Estimated by a model fitted to DFT

* P6_3/mmc WS2(0001) with a C2/c SnNb2O6(100) overlayer: ML-predicted r2SCAN+rVV10 work of separation per unit area 0.2 J m⁻²
* Pm-3m NdCd(100) with a Pnma SrRuO3(100) overlayer: ML-predicted r2SCAN+rVV10 work of separation per unit area 3.7 J m⁻²
* R3m BaTiO3(11-20) with a Pmc2_1 InGaN2(010) [wurtzite (10-10)] overlayer: ML-predicted r2SCAN+rVV10 work of separation per unit area 1.8 J m⁻²
* Pm-3m Cu3Au(110) with a P-3m1 SiTe2(0001) overlayer: ML-predicted r2SCAN+rVV10 work of separation per unit area 1.4 J m⁻²
* P3121 BiPO4(10-10) on P-3m1 HfS2(0001): ML-predicted r2SCAN+rVV10 work of separation per unit area 0.1 J m⁻²
* R-3m Ba2PCl(01-12) with a P-3m1 MgO2H2(0001) overlayer: ML-predicted r2SCAN+rVV10 work of separation per unit area 0.5 J m⁻²
* Fm-3m NbC(100) on I4/mmm PbF4(001): ML-predicted r2SCAN+rVV10 (remark: this method failed a lab check: work of separation) work of separation per unit area 2.3 J m⁻²
* P-3m1 Sc2C(0001) with a Fddd TiGe2(111) overlayer: ML-predicted r2SCAN+rVV10 work of separation per unit area 2.9 J m⁻²
* Pnma Ni3B(001) on Pm-3m TlCl(110): ML-predicted r2SCAN+rVV10 (remark: this method failed a lab check: work of separation) work of separation per unit area 1.3 J m⁻²
* Mo(110) on VSi2(11−21) (C40 structure): ML-predicted r2SCAN+rVV10 (remark: this method has passed no lab check, and failed one on pairs that react) interface separation energy 4.4 J m⁻²
* Ima2 Ca2Al2O5(010) with a P6_3/mmc MnSb(10-10) overlayer: ML-predicted r2SCAN+rVV10 (remark: this method failed a lab check: work of separation) work of separation per unit area 0.8 J m⁻²
* Fm-3m MnSe(100) with a P-3m1 Sm2O2S(01-11) overlayer: ML-predicted r2SCAN+rVV10 work of separation per unit area 1 J m⁻²
* Pm-3m NbO(100) with a P4_2/mnm CoGa3(001) overlayer: ML-predicted r2SCAN+rVV10 work of separation per unit area 3.6 J m⁻²
* R-3m KYS2(10-14) with a Pnma TiB(101) overlayer: ML-predicted r2SCAN+rVV10 (remark: this method failed a lab check: work of separation) work of separation per unit area 1.4 J m⁻²
* Fm-3m CoSi2(111) with an I4/mmm TiAl3(001) overlayer: ML-predicted r2SCAN+rVV10 work of separation per unit area 3.3 J m⁻²
* Cmcm TaB(010) with a Fd-3m LiZn(110) overlayer: ML-predicted r2SCAN+rVV10 work of separation per unit area 3.1 J m⁻²
* Fm-3m Au(100) on F-43m LiAlSi(110): ML-predicted r2SCAN+rVV10 (remark: this method failed a lab check: work of separation) work of separation per unit area 2.3 J m⁻²
* P-3m1 SrZn2P2(0001) with a P6_3/mcm Zr5Si3(0001) overlayer: ML-predicted r2SCAN+rVV10 (remark: this method failed a lab check: work of separation) work of separation per unit area 2.3 J m⁻²
* Pm-3m TaIr3(110) on Pbam Y4C5(010): ML-predicted r2SCAN+rVV10 work of separation per unit area 4.3 J m⁻²
* Pn-3m SiC2N4(100) on Fm-3m K2PtCl6(100): ML-predicted r2SCAN+rVV10 work of separation per unit area 0.8 J m⁻²
* Pm-3m YbHg(100) with an I4_1md NbAs(103) overlayer: ML-predicted r2SCAN+rVV10 work of separation per unit area 2.3 J m⁻²
* F-43m BeTe(110) with a Cmcm TiSi2(021) overlayer: ML-predicted r2SCAN+rVV10 (remark: this method failed a lab check: work of separation) work of separation per unit area 0.7 J m⁻²
* P2_13 RhSi(100) with a Pm-3m NbIr3(111) overlayer: ML-predicted r2SCAN+rVV10 work of separation per unit area 4.2 J m⁻²
* Fm-3m Al(111) on Pm-3m Na3OCl(100): ML-predicted r2SCAN+rVV10 (remark: this method failed a lab check: work of separation) work of separation per unit area 1.5 J m⁻²